1. Sn (Fm-3m), P in dilute solid solution: ML-r2SCAN meta-GGA ΔH_sol (elemental solute reference) 0.70 eV
2. Sc3InTe6 (0001) (R3): ML-r²SCAN+rVV10 ionisation energy 5.74 eV